We used a machine-learned model to estimate what the named method would give for every value below; these are not calculations or measurements. Some random noise has been added.

For substitutional nitrogen on the Si site at the junction of Pd and Si(100) (remark: an idealized interface), ML-predicted r2SCAN meta-GGA gives the dopant segregation energy as about -2.55 eV.
With the ML-predicted r2SCAN meta-GGA functional, the interface segregation energy (lowest-energy interface site minus semiconductor bulk site) for one tellurium atom in place of a host Si atom at the buried interface of V3Sn-covered Si(111) (remark: an idealized interface) works out to about -1.39 eV.
At the ML-predicted r2SCAN meta-GGA level, the interfacial segregation energy for an extra carbon atom between lattice sites at the interface of Si(100) with an overlayer of Pt (fcc) (remark: an idealized interface) is -2.0 eV.
Density functional theory with ML-predicted r2SCAN meta-GGA puts the best-site segregation energy (interface minus semiconductor interior) for interstitial tantalum at the interface that Si(100) forms with Ir (remark: an idealized interface) at -1.9 eV.
The ML-predicted r2SCAN meta-GGA interfacial segregation energy for substitutional magnesium at the SiGe(100) face beneath a layer of Pd (fcc) (remark: an idealized interface) is -2.5 eV.
The ML-predicted r2SCAN meta-GGA result for the interfacial segregation energy (energy at the preferred interface site, taking the semiconductor interior as zero) of a single antimony atom replacing Si at the interface between Er2Pt (relaxed from COD 1524412) and Si(100) (remark: an idealized interface) is -1.16 eV.
